Estimated by a model fitted to DFT

Im-3m Nb(100) on Fm-3m Co2FeSi(110) was studied in estimated r2SCAN+rVV10, where its work of separation equals 4.5 J m⁻². Within estimated r2SCAN+rVV10, the cubic V3Si(100)/cubic HoRh(100) interface is found to have a work of separation of 4.8 J m⁻². the orthorhombic PtO2(010)/orthorhombic BaSiO3(001) interface was studied in estimated r2SCAN+rVV10, where its work of separation equals 1 J m⁻². Pm-3m CoAl(110) on R-3c AlF3(01-12) was studied in estimated r2SCAN+rVV10 (remark: this method failed a lab check: work of separation), where its work of separation equals 0.5 J m⁻². the trigonal Sb2Te(0001)/hexagonal Zr(0001) interface was studied in estimated r2SCAN+rVV10, where its work of separation equals 1.9 J m⁻². the cubic AuZn(100)/cubic HfRu(110) interface was studied in estimated r2SCAN+rVV10, where its work of separation equals 3.4 J m⁻². Cu(111) deposited on Mg-terminated KMgF3(001) was studied in estimated r2SCAN+rVV10 (remark: this method failed a lab check: a work of adhesion's change between two substrates), where its work of separation equals 0.5 J m⁻². the tetragonal ThSiO4(100)/orthorhombic CaSO4(100) interface was studied in estimated r2SCAN+rVV10, where its work of separation equals 1.3 J m⁻². Ba(110) on ReB2(10−10) (rhenium diboride structure) was studied in estimated r2SCAN+rVV10 (remark: this method has passed no lab check, and failed one on pairs that react), where its work of separation equals 2.5 J m⁻². the orthorhombic Pd3S(001)/tetragonal IrO2(100) interface was studied in estimated r2SCAN+rVV10, where its work of separation equals 1.9 J m⁻². Pm-3m SmRh(111) on Pm-3m Ni3Si(100) was studied in estimated r2SCAN+rVV10, where its work of separation equals 3.8 J m⁻². the cubic MgAu(100)/tetragonal PtS(101) interface was studied in estimated r2SCAN+rVV10 (remark: this method failed a lab check: work of separation), where its work of separation equals 2.5 J m⁻². Within estimated r2SCAN+rVV10, the orthorhombic ZrSi2(010)/cubic ZnAl2S4(100) interface (remark: this method failed a lab check: work of separation) is found to have a work of separation of 2 J m⁻². Fm-3m BaO(100) on R-3m CaGa2As2(10-14) was studied in estimated r2SCAN+rVV10, where its work of separation equals 0.9 J m⁻². Within estimated r2SCAN+rVV10, the orthorhombic NiB(010)/cubic Ta(100) interface is found to have a work of separation of 4.6 J m⁻². Within estimated r2SCAN+rVV10, the cubic Ti2C(111)/6H SiC(0001)A interface (remark: this method failed a lab check: work of separation) is found to have a work of separation of 5.6 J m⁻². the hexagonal NbB2(10-11)/hexagonal Re(0001) interface was studied in estimated r2SCAN+rVV10, where its work of separation equals 4.1 J m⁻². Within estimated r2SCAN+rVV10, Fm-3m LaH2(110) on Fm-3m BaSe(100) (remark: this method failed a lab check: work of separation) is found to have a work of separation of 0.6 J m⁻². the hexagonal Co(10-10)/cubic TiCoSb(110) interface was studied in estimated r2SCAN+rVV10 (remark: this method failed a lab check: work of separation), where its work of separation equals 3.4 J m⁻². the orthorhombic PtSi(100)/cubic LaH2(111) interface was studied in estimated r2SCAN+rVV10, where its work of separation equals 2.5 J m⁻². Within estimated r2SCAN+rVV10, the cubic LaH2(111)/cubic ZnSe(111)A interface (remark: this method failed a lab check: work of separation) is found to have a work of separation of 1.3 J m⁻². Within estimated r2SCAN+rVV10, Fm-3m Na2S(110) on Pnma LaInO3(100) is found to have a work of separation of 0.8 J m⁻². Sc(0001) deposited on HfN(110) was studied in estimated r2SCAN+rVV10 (remark: this method has passed no lab check, and failed one on pairs that react), where its work of separation equals 3.9 J m⁻². the hexagonal AuSn(0001)/tetragonal SmSF(001) interface was studied in estimated r2SCAN+rVV10 (remark: this method failed a lab check: work of separation), where its work of separation equals 0.9 J m⁻². Pm-3m RuAl(110) on R-3m AgInO2(01-12) was studied in estimated r2SCAN+rVV10 (remark: this method failed a lab check: work of separation), where its work of separation equals 2 J m⁻². the TiSi2(001) [Fddd]/rhombohedral Bi2Se3(0001) interface was studied in estimated r2SCAN+rVV10 (remark: this method failed a lab check: work of separation), where its work of separation equals 0.8 J m⁻². the cubic AuZn(100)/trigonal SiTe2(0001) interface was studied in estimated r2SCAN+rVV10, where its work of separation equals 1.3 J m⁻². Fm-3m ThN(100) on Pm-3m TbMg(100) was studied in estimated r2SCAN+rVV10, where its work of separation equals 2.7 J m⁻². the orthorhombic TaIrTe4(001)/hexagonal LaGa2(10-11) interface was studied in estimated r2SCAN+rVV10, where its work of separation equals 0.8 J m⁻². the tetragonal FeNi(001)/rhombohedral NaNO3(0001) interface was studied in estimated r2SCAN+rVV10 (remark: this method failed a lab check: work of separation), where its work of separation equals 2.1 J m⁻². the monoclinic NbSb2(10-1)/tetragonal TaO2(110) interface was studied in estimated r2SCAN+rVV10, where its work of separation equals 0.9 J m⁻². the orthorhombic FeAl3Si2(001)/cubic NbIr3(100) interface was studied in estimated r2SCAN+rVV10, where its work of separation equals 5.5 J m⁻².